Task: estimate the ML-r²SCAN result for CaMnGe (P4/nmm, No. 129).
Answer: hole effective mass along the c axis 4.7 m₀

Q: What does ML-r²SCAN give for Li5Ti3Al3Ir5Pt (P-62m, No. 189)?
A: The C_abs/V of a small sphere in water (400–700 nm) is 11.4 μm²/μm³.

Q: What does ML-r2SCAN+rVV10 give for a film of ScSe(100) on TiSi2(010) [Fddd]?
A: The work function difference (ScSe minus TiSi2) is -1.43 eV.

Task: estimate the ML-r2SCAN+rVV10 result for Nb2NiPd2SO6 (C2/m, No. 12).
Answer: minimum plasma frequency 0.14 eV

Task: estimate the ML-r²SCAN result for SrPt2GeAs (I4mm, No. 107).
Answer: bare Drude plasma energy 4.67 eV

Task: estimate the ML-r²SCAN result for ordered Cs1.5K0.5LaBrO2 (Cc, No. 9).
Answer: Debye-averaged speed of sound 1.77 km s⁻¹

Q: What does ML-r²SCAN give for CaRh3AuGe (P-6m2, No. 187)?
A: The α_s (opaque sample) is 35.2 %.

Task: estimate the ML-r2SCAN + spin-orbit coupling result for KGeI2 (P4/mmm, No. 123).
Answer: r2SCAN band gap with spin-orbit coupling 0.45 eV

Q: What does ML-r²SCAN give for ZnPd2Ag (P4/mmm, No. 123)?
A: The interband imaginary permittivity ε″ at 3 eV is 9.7.

Q: What does ML-r²SCAN give for Zn3RhBi (Pmma, No. 51)?
A: The formation energy per atom including spin-orbit coupling is -0.12 eV/atom.

Q: What does ML-r²SCAN give for AlPtAuIn (I-4m2, No. 119)?
A: The elastic constant C33 is 171 GPa.

Q: What does ML-r²SCAN give for Ba2Pt6GaGe (R-3m, No. 166)?
A: The interband imaginary permittivity ε″ at 1.25 eV is 21.4.